Neural-network predictions for possibly hypothetical materials (not calculations)

ML-r²SCAN+rVV10 with HSE06 band edges gives Fm-3m PbS(110) with a Pm-3m LuMg(100) overlayer (remark: this method failed a lab check) a Schottky barrier to the conduction band of -0.01 eV.
ML-r²SCAN+rVV10 with HSE06 band edges predicts that P21/c HfO2(11-1) with a Cmcm CrB(111) overlayer (remark: this method failed a lab check) has a Schottky barrier to the conduction band of 2.03 eV.
ML-r²SCAN+rVV10 with HSE06 band edges gives C2/c Ba2ZnO3(001) with a P63/mmc Mg(0001) overlayer, fit 2 (remark: this method failed a lab check) a Schottky barrier to the conduction band of 0.75 eV.
ML-r²SCAN+rVV10 with HSE06 band edges gives I4/mmm K2HgO2(001) with an Im-3m Na(100) overlayer (remark: this method failed a lab check) a Schottky barrier to the conduction band of 0.61 eV.